| Crystal | Space group | System | Functional | Vacuum work function [eV] |
|---|---|---|---|---|
| Ho2ZrSi5Se(111) surface | Pmmn, orthorhombic | - | ML-DFT (r2SCAN) | 3.98 |
| U4ThGe3(110) surface | I4/m, tetragonal | - | ML-DFT (r2SCAN) | 3.10 |
| InLu | P-6m2 | (11-22) surface | ML-DFT (r2SCAN) | 3.65 |
| Be16Nb3Cu4Pt(211) surface | I4mm, tetragonal | - | ML-DFT (r2SCAN) | 4.45 |
| Y5IrI7(120) surface | I4/m, tetragonal | - | ML-r2SCAN+rVV10 | 3.51 |
| ScAl5Ru2(010) surface | Pca2_1, orthorhombic | - | ML-DFT (r2SCAN) | 3.98 |
| MnCu3Sb2 | P4mm | (001) surface | ML-DFT (r2SCAN) | 4.56 |
| Pt3Ga4Si4(010) surface | Ibam, orthorhombic | - | ML-DFT (r2SCAN) | 4.74 |